Crystal	Symmetry	Functional	Result
Cu3NiCa2As4	P-4m2	ML-r2SCAN	reflectance (450 nm) 39.3 %
NbGaZn2N4	I-42m	ML-DD-r2SCANH with spin-orbit coupling	excess of the least direct gap over the band gap by DD-r2SCANH 0.284 eV